README: all listed values are machine-learned estimates of what the stated method would give and should not be cited as calculations or measurements. Some random noise has been added.

Our surrogate r2SCAN+rVV10 estimate of the relaxed adhesion energy (work per area to split the interface, minimized over which surface keeps the impurity) for a layer of TiN(001) on a substrate of RuSi(110) (caesium chloride structure) with C at a coverage of 0.38 ML sandwiched between them (remark: this method has passed no lab check, and failed one on pairs that react) is about 2.3 J/m2.
In the case of the Rh(111)-on-Ti-ended Ti3SiC2(0001) (312 MAX structure) interface carrying S at 0.33 monolayer coverage (remark: not checked against measurements), the work of separation from surrogate r2SCAN is 1.6 J/m².
Within the surrogate r2SCAN approximation, the relaxed separation work for Nb2O5(111) (B-type pentoxide structure) covered first with C at 4.0 atoms per nm² and then with Pt(111) (remark: not checked against measurements) takes the value 0.7 J/m².
In surrogate r2SCAN, the film-substrate work of separation (including relaxation, with the impurity remaining on the surface where it is more stable) associated with the interface between Rh(111) and Si-ended X1 oxyorthosilicate-type La2SiO5(010) containing 1/3 ML of N (remark: not checked against measurements) is 0.3 J/m2.
The relaxed separation work for the Al(111)/ZrSi(210) (FeB structure) stack with Ti at an areal density of 11.0 nm^-2 between the layers (remark: this method has passed no lab check, and failed one on pairs that react), according to surrogate r2SCAN+rVV10, is about 3.4 J/m².
For reference, the surrogate r2SCAN+rVV10 relaxed work of adhesion for the In(101)/Hf-ended HfB2(0001) (aluminium diboride structure) interface after the addition of 6.5 atoms of S per square nanometre (remark: this method has passed no lab check, and failed one on pairs that react) is 1.1 J/m².
For reference, the surrogate r2SCAN work of separation after relaxation for Mg(0001) deposited over 1.29 ML of O on W-ended tungsten carbide-type WC(0001) (remark: not checked against measurements) is about 1.1 J/m2.
For Pd(111) bonded to tungsten carbide-type MoC(10-10) with a sheet density of 7.3e14 C atoms per cm² in between (remark: this method has passed no lab check, and failed one on pairs that react), we find the surrogate r2SCAN+rVV10 impurity-modified work of separation to be 3.5 J/m².
For Ba(110) on TiN(110) (rock salt structure) with an amount of C equivalent to 1.83 ML trapped beneath the film (remark: not checked against measurements), surrogate r2SCAN gives the interfacial work of separation as 1.6 J/m2.
With exchange and correlation described by surrogate r2SCAN+rVV10, the interfacial work of separation for the Co(0001)/Al-ended 211 MAX-type Ti2AlN(0001) stack with an amount of B equivalent to 0.15 ML between the layers (remark: this method has passed no lab check, and failed one on pairs that react) is 3.9 J/m2.
With surrogate r2SCAN+rVV10, the work of separation for a layer of Rh(111) on a substrate of CoSi(001) (FeSi structure) with P at 6.3 atoms per nm² sandwiched between them (remark: this method has passed no lab check, and failed one on pairs that react) is 2.27 J/m².
The relaxed separation energy per unit area for ZrO2(001) (baddeleyite structure) covered first with H impurities at 1.1e15 cm⁻² and then with Ir(111) (remark: not checked against measurements), according to surrogate r2SCAN, is about 0.3 J/m2.
